ML-DFT-r2SCAN gives Ca3Sn8As14 (P21/c) a static dielectric constant κ of 21.4.